# ML estimates for possibly hypothetical materials (not simulated directly)

LaNiAl2 [Cmcm], (041) facet
functional: ML-DFT (r2SCAN)
surface energy: 1.34 J/m^2

CuAl3O6 [R32], (01-12) facet
functional: ML-DFT (r2SCAN)
surface energy: 1.70 J/m^2

TiPt2 [Immm], (013) facet
functional: ML-DFT (r2SCAN)
surface energy: 1.97 J/m^2

TbNb3S4 [Pm-3n], (211) facet
functional: ML-RPBE
surface energy: 0.64 J/m^2

Ti8TaTlSi2C6 [P-3m1], (10-10) facet
functional: ML-DFT (r2SCAN)
surface energy: 1.98 J/m^2

SrAg2Zn2 [Pnma], (101) facet
functional: ML-DFT (r2SCAN)
surface energy: 0.78 J/m^2

BaSr2S3 [C2/m], (131) facet
functional: ML-r2SCAN+rVV10
surface energy: 0.52 J/m^2

Sr3Pd4Ge4 [Immm], (001) surface
functional: ML-DFT (r2SCAN)
surface energy: 0.93 J/m^2